compound; functional; remark; electron barrier height [eV]
ScAs on an AlN(0001̄) substrate; ML-r2SCAN with HSE06 band edges; this method failed a lab check; 2.4
YRh₂ on an AlGaN₂(0001̄) substrate; ML-r2SCAN with HSE06 band edges; this method failed a lab check; 1.1
ScGa₂ on a 4H-SiC(0001) substrate; ML-r2SCAN with HSE06 band edges; this method failed a lab check; 1.2
ScGa2 on ZnTe(001); ML-r2SCAN with HSE06 band edges; this method failed a lab check; 1.0